cubic Au(111)/orthorhombic OsSb$_2$(010) interface by ML-r2SCAN+rVV10 with HSE06 band edges (remark: this method failed a lab check) -> Schottky barrier to the valence band 0.72 eV
NiYSe (P3m1) by ML-r2SCAN+rVV10 -> vibrational free energy at 1000 K -417 meV atom⁻¹
YAlSi$_3$Au$_9$ (Cmcm) by ML-DFT (r2SCAN) -> minimum unscreened ħω_p over polarizations 3.38 eV
ZnGdPO (R$\bar{3}$m), at T = 300 K by ML-DFT (r2SCAN) -> wavenumber below which vibrational modes carry 50% of the heat current 52.6 cm^-1